compound; symmetry; case; theory; remark; result
BiBO3; R-3c; (B_Bi + Bi_B) defect complex, charge: 0; ML-r2SCAN meta-GGA; -; total energy change on exchanging the positions of two nearby atoms 4.46 eV
Te; P3121; substitutional Sb dopant, at the allowed chemical potentials that minimize its formation energy; ML-r2SCAN+rVV10 with HSE06 band edges; further charges may be stable; formation energy ΔEf with the Fermi level at the center of the bandgap 0.29 eV
Sc3Pd4Si4(114) slab; Immm; -; ML-r2SCAN+rVV10; -; workfunction 4.26 eV
melt-quenched amorphous In0.84Pb0.08Si0.08O1.5; -; -; ML-r2SCAN meta-GGA; a learned potential made the glass; low-frequency dielectric constant 16.0
BaAs2; Pc; Ge-on-As substitution; ML-DD-RSH-CAM; further charges may be stable; acceptor level (−1/0) above Ev 0.35 eV
La6As5Se(131) slab; C2/m; -; ML-r2SCAN+rVV10; -; workfunction 3.15 eV
BaTaO3(111) slab; Pm-3m; -; ML-r2SCAN+rVV10; -; workfunction 3.01 eV
ZrSe3; P21/m; -; ML-r2SCAN+rVV10; -; r2SCAN-BTE orientationally averaged lattice thermal conductivity at 300 K in the isotopically pure limit 4.9 W/(m K)
melt-quenched amorphous Si0.68Sr0.32O1.68; -; -; ML-r2SCAN meta-GGA; a learned potential made the glass; low-frequency dielectric constant 7.16
melt-quenched amorphous Ta0.58Al0.42O2.08; -; -; ML-r2SCAN+rVV10; a learned potential made the glass; elastic modulus 104 GPa
HfCu4Ge2; P42/mnm; -; ML-HSE06 hybrid DFT; -; predicted bandgap 0.00 eV
GeTeSe3; P21/c; -; an ML model of an optimally tuned hybrid with spin-orbit coupling; -; predicted bandgap 1.54 eV
SrNb2O6; Pbam; O migration by the vacancy mechanism, charge: -2, path: the easiest; ML-HSE06 on a learned potential's paths; -; migration barrier Em 0.55 eV
In0.375Ga0.625As0.875Sb0.125/Hg0.1875Mg0.8125S0.75Te0.25 interface, strained to InP (001); -; -; ML-HSE06 with spin–orbit coupling; this method failed a lab check; CBO (second layer − the first layer) 0.53 eV
amorphous Fe72B20Zr8; -; -; ML-r2SCAN meta-GGA; a learned potential made the glass; formation energy per atom -0.01 eV per atom
AcLa3Hf2O10; C2; -; ML-DD-r2SCANH with spin-orbit coupling; -; predicted bandgap 6.33 eV
Rh(001) in contact with LiNbO3(11−20); -; -; ML-r2SCAN+rVV10 with HSE06 band edges; -; electron barrier height 1.40 eV
NbPdZn2; Fm-3m; (110) surface; ML-r2SCAN meta-GGA; -; workfunction 4.57 eV
Rb6CuMgNb3Sr12; P-1; -; ML-r2SCAN+rVV10; -; G 5.4 GPa
β-Al0.25In0.25Ga1.5O3/β-(Al0.25Ga0.75)2O3 interface, strained to β-Al0.25Ga1.75O3 (010); -; -; an ML model of a dielectric-dependent hybrid with spin–orbit coupling; this method failed a lab check; VBO (first layer − the second layer) -0.04 eV
Sr2Ni3; Cmce; -; ML-r2SCAN meta-GGA; -; unscreened plasma frequency 2.54 eV
melt-quenched amorphous Co0.37Ag0.07Si0.32Te0.24; -; -; ML-r2SCAN with HSE06's shift; "a learned potential made the glass; this method failed a lab check"; predicted band gap energy by the Tauc method 1.82 eV
Rb2Te2S(13-1) slab; Cc; -; ML-r2SCAN+rVV10; -; surface energy σ 0.29 J m⁻²
RbK2IrH6; Fm-3m; -; ML-HSE06 hybrid DFT; -; electronic dielectric constant 2.96
Pd(HPtO3)2; P21/c; -; ML-r2SCAN meta-GGA; -; mh* 1.87 mₑ
melt-quenched amorphous Si0.53La0.26Al0.21O1.77; -; -; ML-r2SCAN meta-GGA; a learned potential made the glass; formation energy per atom -3.19 eV per atom
CaO2; Pnnm; -; ML-HSE06 hybrid DFT; -; electronic dielectric constant 2.80
Sb(0001) in contact with LaGaO3(100); -; -; ML-r2SCAN+rVV10; this method failed a lab check; ideal work of separation 0.42 J m⁻²
CsRbThTeO6; P212121; -; ML-r2SCAN meta-GGA; -; electron effective mass m* 0.63 mₑ
Pt3In on AlGaAs2(001); -; -; ML-r2SCAN with HSE06 band edges; this method failed a lab check; electron barrier height 0.97 eV
KRhF5(100) slab; Cmce; -; ML-r2SCAN meta-GGA; -; IP 7.19 eV
In6Cu2Au7I21; Fmm2; (010) surface; ML-RPBE; -; RPBE adsorption energy of CH3 1.14 eV